# Approximate values from a learned model for possibly hypothetical materials (not first-principles results)

1. amorphous Ta$_{0.63}$Si$_{0.37}$O$_{1.771}$N$_{0.363}$: ML-r²SCAN (remark: a learned potential made the glass) formation energy -2.55 eV/atom
2. amorphous Ga$_{12}$Ge$_{29}$Te$_9$Se$_{50}$: ML-r²SCAN+D3 (remark: a learned potential made the glass) formation energy -0.26 eV/atom
3. amorphous Si11Ga4Te85: ML-r²SCAN+D3 (remark: a learned potential made the glass) formation energy 0.05 eV/atom
4. amorphous Ta$_{0.59}$Si$_{0.32}$Mg$_{0.09}$O$_{1.951}$N$_{0.17}$: ML-r²SCAN (remark: a learned potential made the glass) formation energy -2.77 eV/atom
5. amorphous Ga$_{27}$Si$_{26}$Se$_{16}$S$_{31}$: ML-r²SCAN+D3 (remark: a learned potential made the glass) formation energy -0.39 eV/atom
6. amorphous As40Te34Sb26: ML-r²SCAN+D3 (remark: a learned potential made the glass) formation energy 0.07 eV/atom
7. amorphous Si$_{0.5}$Sr$_{0.5}$O$_{1.036}$N$_{0.309}$: ML-r²SCAN (remark: a learned potential made the glass) formation energy -2.69 eV/atom
8. amorphous La53Si37Al10 oxynitride with 21% N: ML-r²SCAN (remark: a learned potential made the glass) formation energy -2.97 eV/atom
9. amorphous (Ga$_2$O$_3$)$_{0.869}$(MgO)$_{0.131}$: ML-r²SCAN (remark: a learned potential made the glass) formation energy -2.27 eV/atom
10. amorphous As$_{46}$Te$_9$Se$_{45}$: ML-r²SCAN+D3 (remark: a learned potential made the glass) formation energy 0.01 eV/atom
11. amorphous (SiO$_2$)$_{0.81}$(Al$_2$O$_3$)$_{0.161}$(Sc$_2$O$_3$)$_{0.03}$: ML-r²SCAN (remark: a learned potential made the glass) formation energy -2.99 eV/atom
12. amorphous Ge$_{18}$Te$_{76}$Se$_6$: ML-r²SCAN+D3 (remark: a learned potential made the glass) formation energy 0.06 eV/atom
13. amorphous Si$_{0.68}$Sc$_{0.27}$Ti$_{0.05}$O$_{1.333}$N$_{0.354}$: ML-r²SCAN (remark: a learned potential made the glass) formation energy -2.68 eV/atom
14. amorphous As54Ga37Se9: ML-r²SCAN+D3 (remark: a learned potential made the glass) formation energy -0.34 eV/atom
15. amorphous Al43Ta31Si26 oxynitride with 21% N: ML-r²SCAN (remark: a learned potential made the glass) formation energy -2.55 eV/atom
16. amorphous (SiO$_2$)$_{0.608}$(Al$_2$O$_3$)$_{0.177}$(La$_2$O$_3$)$_{0.089}$(MgO)$_{0.127}$: ML-r²SCAN (remark: a learned potential made the glass) formation energy -3.11 eV/atom